# Predictions of a model fitted to DFT (not simulated directly)

Task: estimate the ML-r2SCAN result for orthorhombic Al5Ca6Fe3Nb2Sn12Zr2 (Amm2).
Answer: B_0 72 GPa

Q: What does ML-r²SCAN+U give for AgPO4 (C2/c)?
A: The B_0 is 35.8 GPa.

Task: estimate the ML-r2SCAN result for cubic Au6Cs12In (Im-3).
Answer: B_0 8.9 GPa

Task: estimate the ML-r2SCAN result for rhombohedral Ag2BaMg4 (R-3m).
Answer: B_0 36.8 GPa

Q: What does ML-r²SCAN+rVV10 give for trigonal CsInSe4Ta2 (P321)?
A: The B_0 is 40.8 GPa.

Task: estimate the ML-r2SCAN result for tetragonal Al3C5N4Na3Pd (I-4).
Answer: B_0 57 GPa

Q: What does ML-PBEsol give for hexagonal CoNi (P6_3/mmc)?
A: The B_0 is 241 GPa.

Task: estimate the ML-r2SCAN result for triclinic AgC3Cd2F3O6Si (P1).
Answer: B_0 38.6 GPa

Q: What does ML-r2SCAN give for tetragonal AlNiSi2Sr (I-4m2)?
A: The B_0 is 90 GPa.

Task: estimate the ML-r2SCAN result for tetragonal Ir3ScY4 (P4/mmm).
Answer: B_0 99 GPa

Task: estimate the ML-r2SCAN result for cubic Ca8O7Se (Fm-3m).
Answer: B_0 101 GPa

Task: estimate the ML-r2SCAN result for monoclinic Ge2O6Zr (C2/c).
Answer: B_0 82 GPa

Task: estimate the ML-r²SCAN+rVV10 result for trigonal BaCrLiMgO12P2Tl (P-3).
Answer: B_0 64 GPa

Task: estimate the ML-r²SCAN+rVV10 result for SrSn3Np4O2Cl2 (P-3m1).
Answer: B_0 51.4 GPa

Task: estimate the ML-r2SCAN result for tetragonal Co5InMn4 (P4/mmm).
Answer: B_0 168 GPa

Q: What does ML-r²SCAN+rVV10 give for MgAlB4 (P6/mmm)?
A: The B_0 is 175 GPa.

Q: What does ML-r2SCAN give for Ho2ScHfRe6Rh2 (P3m1)?
A: The B_0 is 224 GPa.

Q: What does ML-r²SCAN+rVV10 give for monoclinic C6H12Cl2CuN4O4 (P2_1/c)?
A: The B_0 is 18.9 GPa.

Task: estimate the ML-r²SCAN+rVV10 result for monoclinic K2S7Sr2U2Zr (C2/m).
Answer: B_0 56 GPa

Task: estimate the ML-r2SCAN result for hexagonal O5RuSr3 (P6_3/mmc).
Answer: B_0 108 GPa

Task: estimate the ML-r2SCAN result for tetragonal C2MnU2 (I4/mmm).
Answer: B_0 132 GPa

Task: estimate the ML-r2SCAN result for orthorhombic Au4CaLaNiSi2 (Cmmm).
Answer: B_0 105 GPa

Q: What does ML-r²SCAN+rVV10 give for monoclinic F6S5Sn4 (C2/m)?
A: The B_0 is 31.3 GPa.

Q: What does ML-r²SCAN+U give for trigonal Fe2O9Sc4 (P-3c1)?
A: The B_0 is 192 GPa.

Task: estimate the ML-r2SCAN result for tetragonal CuIrPdTa (I-4m2).
Answer: B_0 252 GPa

Task: estimate the ML-r²SCAN+U result for monoclinic MnH2P3O10·2H2O (P2/c).
Answer: B_0 33.4 GPa

Task: estimate the ML-r2SCAN result for triclinic AlIn3N7Sc3 (P1).
Answer: B_0 152 GPa

Q: What does ML-r2SCAN give for Ca2MgCdZr2Hf2O12 (P42)?
A: The B_0 is 166 GPa.

Task: estimate the ML-r2SCAN result for cubic CuInPdZr (F-43m).
Answer: B_0 143 GPa

Q: What does ML-r2SCAN give for orthorhombic ordered Hf0.6Zr0.4 (Cmcm)?
A: The B_0 is 103 GPa.

Q: What does ML-r²SCAN+U+rVV10 give for AuV2O6 (P-1)?
A: The B_0 is 49.1 GPa.

Task: estimate the ML-r2SCAN result for tetragonal ordered CaHoGa2Si0.5Sn0.5 (P4/nmm).
Answer: B_0 60 GPa